ML estimates for possibly hypothetical materials (not first-principles results)

formula, symmetry, theory, remark, result
Ba₃Mn₂O₇ (barium manganese oxide), I4/mmm, ML-r2SCAN+U+rVV10, -, formation energy -2.6 eV per atom
1L BiOCl on a NbN(100) electrode, -, ML-r2SCAN+rVV10 with HSE06 band edges, this method failed a lab check, n-type Schottky barrier height -0.6 eV
CaCu₂SiTi₂S₂, C2, ML-r2SCAN, -, bulk elastic modulus 99 GPa
B2 FeAl (210) surface, -, ML-r2SCAN, -, E_vac − EF 4.3 eV